# Output of a DFT surrogate for possibly hypothetical materials (not simulated directly)

Calculations on the interface of LaScO₃ with CaTiO₃ (substrate: AgNbO₃(001)) with an ML model of a dielectric-dependent hybrid+SOC (remark: this method failed a lab check) yield a conduction band offset (CaTiO₃ relative to LaScO₃) of -2.45 eV.
Calculations on KTaO3/Ba0.5Pb0.5HfO3 on BaTiO3(001) with an ML model of a dielectric-dependent hybrid+SOC (remark: this method failed a lab check) yield a conduction band offset (Ba₀.₅Pb₀.₅HfO₃ relative to KTaO₃) of 0.82 eV.